Machine-learning estimates

formula & space group & case & method & remark & result \\
\hline
Ca3In2As4 (calcium indium arsenide) & Pnnm & - & ML-r2SCAN & - & electron effective mass 0.14 m₀ \\
AsSb3O6 & P2_13 & - & ML-HSE06 & - & predicted band gap 4.2 eV \\
Y4Mn2ZnTeSe8 & Cmc2_1 & Vac(Mn) migration, ion charge: 2, path: the easiest & ML-r2SCAN+rVV10 on a learned potential's paths & - & migration barrier 1.0 eV \\
Ba3SbN & P6_3/mmc & C(N) center & ML-r2SCAN+rVV10 with HSE06 band edges & further charges may be stable & (1+/0) charge transition level above the VBM 0.4 eV \\
Co-Cu-Ru compound Co7Cu9Ru & C2/c & (100) surface & ML-r2SCAN & - & surface energy σ 1.9 J/m2 \\
a-SiYSrOxNy (Si:Y:Sr = 63:25:12, O:N = 62:38) & - & - & ML-r2SCAN & a learned potential made the glass & formation energy -2.4 eV atom⁻¹ \\
Al2ZnRe2Si7P10 & P-1 & - & ML-r2SCAN & - & electronic part of the relative permittivity at the r²SCAN level 14 \\
CaAl2Si2O8 & P-1 & - & ML-r2SCAN+rVV10 & - & hole mass 9 m₀ \\